Predictions of a model fitted to DFT (not first-principles results):

Formula  Symmetry  System  Functional  Remark  Result
triclinic SrIrSbH6  P1, #1  Sm substitutional on Sr  an ML model of the study of a defect (r2SCAN, against HSE06's band edges, with one trapped carrier's self-interaction removed)  further charges may be stable  defect formation energy at mid-gap under the most favorable growth conditions 0.89 eV
monoclinic Y2PtGeSi  C2/m, #12  -  ML-r²SCAN  -  unscreened plasma frequency 2.72 eV
Al2SnSe2S  Cmc21  -  ML-HSE06+D3  -  predicted band gap Eg 1.87 eV
BiIrSe  P213  N on Se's site, in the growth that favours it most  ML-r2SCAN with HSE06 band edges  further charges may be stable  formation energy with the Fermi level at midgap 4.12 eV
NbFeAs  Pnma  (101) surface  ML-r²SCAN  -  surface energy 1.61 J m-2
Li7O2F3  I4/mmm  -  ML-r2SCAN+rVV10  -  bulk elastic modulus 82 GPa
monoclinic K9Hg5TlTe5  Pc, #7  -  ML-r²SCAN  -  total (electronic + ionic) dielectric constant 12.1
(3 1 0) orthorhombic Bi2SiO5 surface  Cmc21, #36  -  ML-r²SCAN  -  *H2O adsorption energy ΔE from r2SCAN -0.95 eV
single-layer MoSe2 contacted by TaSe2  -  -  ML-r2SCAN+rVV10 with HSE06 band edges  this method failed a lab check  barrier height ΦBn 1.58 eV
RbCu3Sc2Te5  P21/c  temperature: 300  ML-r²SCAN  -  directionally averaged lattice thermal conductivity κl at 300 K for a monoisotopic composition (Peierls–Boltzmann equation, r2SCAN) 0.66 W/mK
monoclinic Bi2W2S5(WS3)2  P21/c, #14  -  ML-r2SCANh  without LO-TO splitting  top zone-centre optical mode 463 cm^-1
single-layer WSe2 contacted by TiS2  -  -  ML-r2SCAN+rVV10  -  unrelaxed interfacial cleavage energy 0.31 J m-2
In0.1875Al0.8125Sb/In0.25Al0.75As on GaSb(001)  -  -  ML-HSE06 + SOC  this method failed a lab check  electron barrier from In0.1875Al0.8125Sb into In0.25Al0.75As -0.52 eV
crystalline IrZr on amorphous Al2O3 with 7 O/nm² between them  -  -  ML-r²SCAN  a learned potential made the glass; this method failed a lab check  EWF 4.15 eV
Al0.9375In0.0625As/AlAs, pseudomorphic on GaAs(001)  -  -  ML-HSE06 + SOC  this method failed a lab check  electron barrier from In0.0625Al0.9375As into AlAs -0.03 eV
Cd (0001) on BeO (11−20)  -  -  ML-r2SCAN+rVV10  this method failed a lab check  work of interfacial separation per unit area 0.39 J m-2